# Estimates from a network trained on simulations (not simulated directly)

Be3 La6 O24 Sc4 Si3 (I4̄3d) | ML-HSE | predicted band gap: 5.35 eV